Estimated by a model fitted to DFT

1. o-hafnium oxide (space group Pca21), W–vacancy defect pair (W_Hf–V_O): ML-HSE06 (remark: shallow levels aren't counted) charge-state transition level (+/0) referenced to the VBM 3.77 eV
2. alpha-Al2O3 (space group R-3c), Ca on Al's site next to In on Al's site: surrogate HSE06 (remark: shallow levels aren't counted) charge-state transition level (+/0) referenced to the VBM 0.64 eV
3. 4H-silicon carbide, Cl–O defect pair (Cl_C–O_C): ML-estimated HSE06 (remark: shallow levels aren't counted) charge-state transition level (2+/+) referenced to the VBM 2.06 eV